Approximate values: calculated results with some random noise added.

Q: What is the approximate r2SCAN meta-GGA minimum computed energy of the pair at 4.71 Å relative to the pair at its shortest separation (total charge +2) for a complex of substitutional Sb and substitutional P (Sb_Ge–P_Ge) in alpha-Ge? A: about -0.2 eV.
The approximate HSE06 hybrid DFT pair binding energy (neutral defects, positive = bound) for a complex of N on the O site and Cl on the O site (N_O–Cl_O) in Cu2O (Pn-3m) (remark: Cl_O–N_O can rearrange into a lower defect) is 1.7 eV.
If approximate r2SCAN+rVV10 with HSE06 band edges is used for c-BN(110) covered by MnPt(110) (remark: this method failed a lab check: a barrier's change between two metals on one substrate), the resulting n-SBH is 2.85 eV.
The p-SBH obtained with approximate r2SCAN with HSE06 band edges for a largely disordered LuRu electrode on amorphous HfO2, with 2 interfacial O atoms per nm² (remark: a learned potential made the glass; doubtful) is 4.48 eV.
Estimated upper bound on the 3D migration barrier for Zr_i migration in orthorhombic YF3 (Pnma, charge state +2, unpaired electrons: 2) (remark: If the spin changes on the way, to 0 unpaired electrons, the barrier in r2SCAN could be as low as 1.15 eV, or lower if opposite spins part; If the spin changes on the way, to 0 unpaired electrons, the barrier in HSE06 could be as low as 1.09 eV, or lower if opposite spins part) (approximate r2SCAN meta-GGA): 1.99 eV.
Within the approximate r2SCAN meta-GGA approximation, the charge-state transition level (-3/-2) referenced to the VBM for a complex of the Si vacancy and Al on the Si site (V_Si–Al_Si) in 4H-SiC (remark: Al_Si–v_Si can rearrange into a lower defect) takes the value about 2.0 eV.
Estimated segregation energy relative to bulk germanium for S in place of Ge at the interface of GaAs on Ge(110) (1.46×10¹⁴ per cm²) (remark: another sort of site lies lower) (approximate HSE06 hybrid DFT): -0.4 eV.
The entry for Mg substituting for Al or In at the In0.5Al0.5As/InP(001) interface (0.72×10¹⁴ per cm²) records the approximate r2SCAN meta-GGA E_seg (relative to bulk In0.5Al0.5As) as 0.0 eV.
With approximate r2SCAN (VASP, relaxed, k points: 4), the segregation energy E_seg from the bulk for the boron dopant replacing silicon at site 1 of atomic plane 4 (coordinated by 4 Si) at the interface between silicon and amorphous Co0.50Si0.50, sample 3 is -0.17 eV.
Approximate PBE0 | a complex of a H interstitial and As on the Si site (H_i–As_Si) in alpha-quartz SiO2 | charge-state transition level (-2/0) referenced to the VBM | 7.48 eV
Approximate HSE06 hybrid DFT Em (3D) for O-vacancy-assisted migration of O-site F in α-quartz GeO2 (P3121, charge state +1): 3.82 eV.
